Estimates, from a fitted model

Columns: ML-estimated volume per atom [Å³/atom]; ML-estimated melting point T_m [kelvins]; ML-estimated thermal conductivity κ [W/(m K)]; ML-estimated rigidity modulus [GPa]
F4 Li1 Na1 O4 V2 is 12.1 797 1.9 25.3
As4 Pt1 is 19.4 1237 10 69
In1 Rh1 Zr1 is 18.8 1728 9 46.2
H6 O4 Sr1 is 9.1 697 2.0 18.2
Br13 Tb6 is 31 1063 1.2 11.5
Ba6 Cd6 S14 Zr1 is 26 1457 0.72 24.2
B6 Gd3 Rh8 is 13.1 2017 19 98
KEr₀.₁Ho₀.₉S₂ is 25 1900 3.0 30.4